* BaPo(BO3)2 (space group R-3): ML-r2SCAN shifted to the HSE06 gap efficiency of an ideal solar cell 0.5 μm thick by direct absorption 0.0 %